Surrogate-model predictions (not first-principles results)

Task: estimate the ML-r2SCAN+rVV10 result for LaAlOx glass (La:Al = 78:22) (remark: a learned potential made the glass).
Answer: Young's modulus 83 GPa

Q: What does ML-r2SCAN+rVV10 give for Ca1 Ga6 Te10 (P-6)?
A: The energy of formation is -0.5 eV per atom.

Q: What does ML-r²SCAN give for Ge5 Os4 (F4132)?
A: The resistivity at 300 K is 171 μΩ cm.

Task: estimate the ML-r2SCAN+rVV10 result for a (1 0 0) slab of Ba1 Mn1 Rb1 S4 (P21/m).
Answer: surface energy 0.3 J/m²

Task: estimate the ML-r²SCAN result for Au1 Ca1 Nb1 O6 Ti1 (R3).
Answer: bulk modulus 141 GPa

Task: estimate the ML model of a dielectric-dependent hybrid + spin-orbit coupling result for the junction between SrZr0.75Ge0.25O3 and La0.5Y0.5ScO3, coherently strained to (001)-oriented Ca0.5Pb0.5SnO3 (remark: this method failed a lab check).
Answer: hole barrier from the first layer into the second -0.5 eV

Q: What does ML-r²SCAN give for Rb1 Sb2 Tc3 (P6/mmm)?
A: The estimated band gap is 0.0 eV.

Q: What does ML-HSE06 + spin-orbit coupling give for the junction between Al0.25Ga0.75Sb and In0.4375Al0.5625As0.125Sb0.875, coherently strained to (001)-oriented InP0.25Sb0.75 (remark: this method failed a lab check)?
A: The electron barrier from the first layer into the second is 0.2 eV.

Task: estimate the ML-r²SCAN result for the a-SiO2/a-HfO2 interface with Pa–Tc oxide interlayer (cation ratio 75:25) (remark: a learned potential made the glass; this method failed a lab check; the HfO2 is largely crystalline).
Answer: threshold shift -0.33 V

Task: estimate the ML-r²SCAN result for a (0 1 0) slab of Ca1 Eu1 P4 Si1 Sn1 (Pc).
Answer: surface energy 0.7 J/m²

Q: What does ML-r²SCAN give for the a-SiO2/a-HfO2 interface with Ba–Sc oxide interlayer (cation ratio 75:25) (remark: a learned potential made the glass; this method failed a lab check; the HfO2 is largely crystalline)?
A: The threshold shift is -1.13 V.

Q: What does ML-r²SCAN give for Fe0.53Si0.35P0.12 glass (remark: a learned potential made the glass; the modulus is about 15% above a fully relaxed glass's)?
A: The Young's modulus is 175 GPa.

Task: estimate the ML-r²SCAN result for La2 Mg2 Ni1 O12 Y4 (I-4).
Answer: mean lattice thermal conductivity with one isotope of each element at 300 K by the Boltzmann equation in r2SCAN 2.0 W/(m K)

Task: estimate the ML-HSE06 + spin-orbit coupling result for the junction between In0.5Al0.5P and In0.9375Al0.0625As, coherently strained to (001)-oriented In0.05Ga0.95As (remark: this method failed a lab check).
Answer: electron barrier from the first layer into the second -0.7 eV

Task: estimate the ML-r²SCAN result for LaY2Mn5Al4B5 (P6/mmm).
Answer: bulk modulus 108 GPa

Q: What does ML-r2SCAN+rVV10 give for InGaSb2(100) [zincblende (110)] with a tetragonal PbTiO3(210) overlayer (remark: this method failed a lab check)?
A: The work of separation is 0.7 J/m².